Estimates, from a fitted model

# ML-estimated thermionic work function [eV]; ML-estimated shear modulus [gigapascals]; ML-estimated volume per atom [Å³]
Ta0.9W0.1N is 4.17 196 10.82
Ca0.05Eu0.95 is 2.57 8.2 47.1
V0.85Ta0.15N2 is 5.02 102 10.16
Ca3BCNBr2 is 3.58 22.2 21.0
Gd3NbNi9 is 3.83 56 14.88
PrSi3 is 3.99 48.9 18.87
TlBi0.55Sb0.45Te2 is 4.75 19.5 33.3
La0.8Sc0.2B5.86 is 2.95 126 10.08
La0.16Sr0.84B6 is 2.79 120 10.57
Ce0.4Sr0.6B6 is 2.59 133 9.96
B6Rh is 5.29 136 7.85
In2Te2S is 4.98 13.0 32.1
LiB2 is 3.52 73 9.19
P0.99Sb0.01 is 4.27 21.0 19.92
Tl3VS0.2Se3.8 is 4.60 8.4 28.6
NaFe2Nb2 is 3.31 46.0 16.36
CaTe6 is 4.86 12.1 33.8
Sr0.36La0.64B6 is 2.56 141 10.22
BaHf4 is 2.81 28.2 27.1
LiTaS2 (space group Pm) is 3.44 60 15.49
La0.85Sm0.15B5.86 (space group Pm-3m) is 2.81 118 10.32
Fe2AgGe2 is 4.65 55 14.65
Lu4Tc2O13 is 5.14 55 12.42
ScAu5 is 4.86 40.9 17.39